To the reader: each result here is what a machine-learned model estimates the named functional would give, not a calculation or measurement. Some random noise has been added.

Property: Eb for neutral pair from neutral constituents (positive = bound); system: a vacancy of Ce next to interstitial Mn in ceria (CeO2) (Fm-3m); ML-estimated HSE value: 5.45 eV.
Checked the ML-estimated HSE E_b for neutral defects (> 0 is attractive) for the Vac_Sb–Br_Sb pair in GaSb-I and got 2.2 eV.
We report the ML-estimated HSE pairwise binding energy for one Au atom adsorbed on the sheet next to P on the S sublattice in 1L-WS2 (remark: all defects neutral) as 1.8 eV.
Modelling a defect pair in 1L-MoS2 with Zr at a site normally held by Mo next to the F-on-S substitution with ML-estimated HSE, one finds that the binding energy (drop in energy from two distant neutral defects to one neutral pair) is 2.3 eV.
The entry for a selenium substitutional on sulfur complexed with interstitial vanadium in 2H-tungsten disulfide (P63/mmc) records the ML-estimated HSE pair binding energy (positive if bound) for neutral pair from neutral constituents as 0.2 eV.
Density functional theory with ML-estimated HSE puts the binding energy (positive if they attract) (between neutral defects) for Te on C's site next to interstitial Mn in 3C-SiC (F-43m) at about 0.0 eV.
The ML-estimated HSE result for the association energy (neutral defects, > 0 is attractive) of a Ti-site vacancy adjacent to H at the O position in anatase TiO2 is 3.1 eV.
For the nickel-germanium pair (Niᵢ–Ge(W)) in 2H-WSe₂, the binding energy (positive if they attract) (between neutral defects) expected from ML-estimated HSE is about 1.78 eV.
With exchange and correlation described by ML-estimated HSE, the binding energy (positive if they attract) (between neutral defects) for interstitial Au next to interstitial Zr in cubic Y2O3 (Ia-3) is about 3.2 eV.
The entry for the Ti-Cr pair (Ti_i–Cr_i) in α-quartz GeO2 (P3_121, #152) records the ML-estimated HSE binding energy Eb (neutral defects, energy released on pairing) as -0.21 eV.
The ML-estimated HSE prediction for the binding energy of the complex (neutral defects, energy cost of separating the pair) of As on Ti's site next to Bi on O's site in anatase TiO2 (I41/amd) is about 3.2 eV.
What does ML-estimated HSE give for the binding energy E$_{b}$ for neutral pair from neutral constituents (isolated defects minus complex) of an interstitial vanadium atom neighboring an interstitial Sc atom in HfO$_{2}$ (hafnia) (Pca2$_{1}$)? 0.6 eV.
For the complex binding energy (sum of the two neutral formation energies minus that of the neutral pair) of the Be_W substitutional defect in the first coordination shell of one Br atom in place of a host S atom in 1L-WS2, ML-estimated HSE yields about 3.0 eV.
In the ML-estimated HSE description of a Zr–Si defect pair (Zr_Sn–Si_Sn) in α-SnO, the complex binding energy (positive = bound) for neutral defects is about 0.0 eV.
